# Properties predicted by machine learning for real and hypothetical materials

According to ML-r²SCAN+rVV10 with HSE06 band edges, orthorhombic scandium monogermanide (001) on top of cubic strontium oxide (100) (remark: this method failed a lab check) has a Schottky barrier to the conduction band of 0.99 eV.